Surrogate-model predictions for known or invented materials

formula; space group; method; remark; result
FrErSb; #129; ML-r2SCAN+rVV10; -; E_f -0.8 eV atom⁻¹
In0.0625Ga0.9375As/GaP0.6875Sb0.3125 on GaAs(001); -; ML-HSE06 + SOC; this method failed a lab check; valence band offset Ev(first layer) − Ev(second layer) -0.1 eV
Ti2ReGa5; C2; ML-r2SCAN; -; estimated band-gap energy 0.0 eV
LiSbSe2 (01-12); #166; ML-r2SCAN+rVV10; -; VBM depth below vacuum 4.8 eV